formula	space group	case	theory	remark	result
Zr2Pd–cadmium selenide (0001) interface	-	-	ML-r²SCAN with HSE06 band edges	this method failed a lab check	electron injection barrier -0.53 eV
vanadium tetraphosphide–diamond (001) interface	-	-	ML-DFT (r2SCAN)	-	interfacial energy 3.77 J/m²
MnTlSbI6	P312	-	ML-hybrid DFT (HSE06)	-	predicted electronic band gap 2.73 eV
TlW3	R-3c	-	ML-DFT (r2SCAN)	-	bulk modulus B0 149 GPa
bismuth antimonate (BiSbO4)	P2_1/c	(010) face	ML-r²SCAN+rVV10	-	ionisation energy 6.62 eV
V2SrO5	C2/c	Sm(Sr) center	ML-r²SCAN with HSE06 band edges	further charges may be stable; 4f levels left out	(+1/0) defect level above the top of the valence band 2.03 eV
non-crystalline 98SiO2-2Li2O (mol%)	-	-	ML-DFT (r2SCAN)	a learned potential made the glass	low-frequency dielectric constant 3.98
In4Mg2CaBa	R-3m	-	ML-DFT-LDA	-	bulk modulus B0 37.8 GPa
Cr4RaS7	R-3	T/K = 300	ML-DFT (r2SCAN)	-	isotopically pure lattice thermal conductivity 3.7 W/(m·K)
Mn	P4132	dilute Ge solute	ML-DFT (r2SCAN)	-	E_sol relative to the pure solute element -0.59 eV
non-crystalline P0.66B0.21La0.13O1.125N0.69	-	-	ML-r²SCAN+rVV10	a learned potential made the glass	Young's modulus of elasticity 88 GPa
(11-1)-oriented Zr15Y5Sr31Ge3Te6 surface	P-1	-	ML-r²SCAN+rVV10	-	work function Φ 2.70 eV
lead zirconate/SrSn0.5Ti0.5O3 interface, strained to AgNbO3 (001)	-	-	an ML model of a dielectric-dependent hybrid with spin–orbit coupling	this method failed a lab check	band offset VBM(PbZrO3) − VBM(SrSn0.5Ti0.5O3) 1.27 eV
La2C	P6_3/mmc	-	ML-DFT (r2SCAN)	-	formation energy -0.15 eV/atom
non-crystalline Si0.67Bi0.23Al0.1O1.357N0.318	-	-	ML-r²SCAN+rVV10	a learned potential made the glass	Young's modulus of elasticity 83 GPa
InY2NaS4	R-3m	-	ML-r²SCAN+rVV10	-	formation energy -1.88 eV/atom
(511)-oriented W6Mo15Hf10S4 surface	Cmmm	-	ML-DFT (r2SCAN)	-	work function Φ 4.02 eV
MnLa2N3	P1	-	ML-DFT (r2SCAN)	-	formation energy -1.26 eV/atom
gallium arsenide (100) covered by cubic cesium lead bromide (110), fit 2	-	-	ML-r²SCAN+rVV10 with HSE06 band edges	-	band offset VBM(CsPbBr3) − VBM(GaAs) -0.33 eV
bilayer CoNiI4	-	-	ML-r²SCAN+rVV10	this method failed a lab check	work of adhesion (Wad) 0.229 J/m²
MoYS3	R-3	-	ML-DFT (r2SCAN)	-	hole eff. mass 2.72 m0
non-crystalline 57GeO2-24SnO2-19ZnO (mol%)	-	-	ML-r²SCAN+rVV10	a learned potential made the glass	per-atom formation energy -1.69 eV/atom
Mn2SeS	R3m	-	ML-DFT (r2SCAN)	-	optical dielectric constant 5.70
Ta2Mn2GaSb	I-42d	-	ML-r²SCAN+rVV10, quasi-harmonic to first order	-	mean linear thermal expansion coefficient at 300 K from r2SCAN 6.6 ppm/°C